Estimates from a network trained on simulations for real and hypothetical materials (not first-principles results):

At the ML-DFT-r2SCAN level, tetragonal Y4ScZn (#123) shows a stiffness matrix element C13 of 37 GPa.

According to ML-r2SCAN+rVV10 and r2SCAN, orthorhombic AgCuS4 (#19) has a stiffness matrix element C13 of 30 GPa.

According to ML-DFT-r2SCAN, trigonal SrCuO2 (#152) has a stiffness matrix element C13 of 73 GPa.

According to ML-DFT-r2SCAN, CaLi2P2 (P63/mmc) has a stiffness matrix element C13 of 18 GPa.

According to ML-DFT-r2SCAN, orthorhombic W3Ru3Ir2 (#47) has a stiffness matrix element C13 of 230 GPa.

According to ML-r2SCAN+U, monoclinic La2CoGeO6 (#14) has a stiffness matrix element C13 of 129 GPa.

At the ML-DFT-r2SCAN level, triclinic La3ScP2O4 (#2) shows a stiffness matrix element C13 of 53 GPa.

At the ML-DFT-r2SCAN level, orthorhombic CaScSnGeAu (#25) shows a stiffness matrix element C13 of 45 GPa.